In place of calculations or measurements, all entries below give a machine-learned model's estimate of what the named method would yield. Some random noise has been added.

For the incremental interstitial binding energy for a cluster of two P substituted next to a vacancy in diamond-cubic germanium (Fd-3m, #227) after capturing an extra Ta atom between lattice sites (remark: all defects neutral), the ML-HSE06 value is 3.72 eV.
Based on ML-HSE06, the total binding energy (energy released on assembling the neutral cluster from isolated neutral defects) for a vacancy with one Sb and three S on neighbouring lattice sites in diamond-cubic Ge (Fd-3m) is estimated at 7.8 eV.
As for a nearest-neighbor Nb_Ge–Fe_i pair in α-Ge, the binding energy for neutral defects (energy released on pairing) with ML-HSE06 comes out at 1.6 eV.
For a S–Hf defect pair (S_i–Hf_i) in cubic BAs (#216), the binding energy (positive if they attract) (between neutral defects) expected from ML-HSE06 is 1.7 eV.
In the case of TiAl(101) bonded to Al-terminated Ti$_2$AlN(0001) with 1/4 ML of C in between (remark: this method has passed no lab check, and failed one on pairs that react), the relaxed work of separation (cost per unit area of detaching the film, with the impurity on the more favourable face) from ML-r2SCAN+rVV10 is 3.09 J/m².
In the case of Sn substituting for Ge at the interface that Ge(111) forms with Pd$_2$Si (remark: an idealized interface), the interface segregation energy (referenced to the dopant inside the semiconductor, negative if the best interface site attracts it) from ML-r²SCAN is -0.6 eV.
The ML-r²SCAN functional places the minimum segregation energy (interface minus semiconductor interior, at the most favourable site) for a single Bi atom replacing Si sitting between the a-Dy$_{0.6}$Hf$_{0.4}$O$_{1.7}$ film and the SiGe$_3$(001) surface (remark: an idealized interface; a learned potential made the glass) at about -3.3 eV.
For tellurium on a lattice site complexed with carbon on a lattice site in α-germanium, we find the ML-HSE06 pairing energy (positive = bound) for neutral pair from neutral constituents to be 0.8 eV.
Checked the ML-r²SCAN segregation energy (negative when the best interface site is more stable than a site inside the semiconductor) for the Ti_i defect at the interface of Os (hcp) on Si(001) (remark: an idealized interface) and got about -2.59 eV.
Result for a nickel–tantalum defect pair (Ni(Ge)–Ta(i)) in zinc-blende Si0.5Ge0.5 (F-43m, alloy in an ordered configuration), ML-HSE06 level, pair binding energy (positive means attraction) for neutral defects: 2.22 eV.
System: a nearest-neighbor Cu_{i}–Zr_{In} pair in ZB InP; functional: ML-HSE06; Eb for neutral defects (energy released on pairing): 0.8 eV.
The entry for the O(Ge)–Y(Si) pair in zinc-blende Si0.5Ge0.5 (long-range-ordered alloy) records the ML-HSE06 binding energy (positive if they attract) (between neutral defects) as 3.2 eV.
Checked the ML-HSE06 pairing energy (positive = bound) for neutral pair from neutral constituents for an O(i)-Sn(Ge) pair in α-quartz GeO2 and got about 0.1 eV.
